Estimates for ideal, clean interfaces

crystal & theory & remark & work of separation [J/m^2] \\
\hline
Li2ZrF6(10-11) with a ThIr5(11-21) overlayer & ML-r2SCAN+rVV10 & this method failed a lab check: work of separation & 0.7 \\
Au(111) with a SrTl(100) overlayer & ML-r2SCAN+rVV10 & - & 2.3 \\